| compound | space group | theory | result |
|---|---|---|---|
| ZnCd2O3 | R3m | ML-r2SCAN+rVV10 | direction-averaged coefficient of linear thermal expansion (CLTE) at 300 K 3.2 10⁻⁶/K |
| HfV3B8 | P6/mmm | ML-r2SCAN, quasi-harmonic to first order | mean linear thermal expansion coefficient at 300 K from r2SCAN 5.9 10⁻⁶/K |
| CaMnAsP | F222 | ML-r2SCAN, quasi-harmonic to first order | mean linear thermal expansion coefficient at 300 K from r2SCAN 13.8 10⁻⁶/K |
| Sc7Mo7O30 | R-3 | ML-r2SCAN+U | direction-averaged coefficient of linear thermal expansion (CLTE) at 300 K 5.0 10⁻⁶/K |
| Ba3SeO6 | C2/m | ML-r²SCAN | direction-averaged coefficient of linear thermal expansion (CLTE) at 300 K 12.0 10⁻⁶/K |
| CaHg3Te4 | P-43m | ML-r2SCAN, quasi-harmonic to first order | mean linear thermal expansion coefficient at 300 K from r2SCAN 5.5 10⁻⁶/K |
| Y3O4 | I-43d | ML-r2SCAN, quasi-harmonic to first order | mean linear thermal expansion coefficient at 300 K from r2SCAN 13.2 10⁻⁶/K |
| Cu2Cd2O5 | R-3m | ML-r2SCAN, quasi-harmonic to first order | mean linear thermal expansion coefficient at 300 K from r2SCAN 8.5 10⁻⁶/K |
| La2Zr4Si7Ge2C | P4/mmm | ML-r2SCAN, quasi-harmonic to first order | mean linear thermal expansion coefficient at 300 K from r2SCAN 10.2 10⁻⁶/K |
| HgIn2SnAs4 | I-4 | ML-r2SCAN+rVV10 | direction-averaged coefficient of linear thermal expansion (CLTE) at 300 K 5.2 10⁻⁶/K |
| SnB4S7 | Pmn21 | ML-r2SCAN, quasi-harmonic to first order | mean linear thermal expansion coefficient at 300 K from r2SCAN 9.7 10⁻⁶/K |
| Mg4IrO6 | P-3 | ML-r²SCAN | direction-averaged coefficient of linear thermal expansion (CLTE) at 300 K 10.4 10⁻⁶/K |
| Ta5NbW6 | Immm | ML-r2SCAN, quasi-harmonic to first order | mean linear thermal expansion coefficient at 300 K from r2SCAN 5.5 10⁻⁶/K |
| Co2FeGa | P2/m | ML-r2SCAN, quasi-harmonic to first order | mean linear thermal expansion coefficient at 300 K from r2SCAN 10.8 10⁻⁶/K |
| Na4MoSe5 | I4 | ML-r2SCAN+rVV10 | direction-averaged coefficient of linear thermal expansion (CLTE) at 300 K 28.0 10⁻⁶/K |
| Mg3TcN4 | P-3m1 | ML-r2SCAN, quasi-harmonic to first order | mean linear thermal expansion coefficient at 300 K from r2SCAN 9.7 10⁻⁶/K |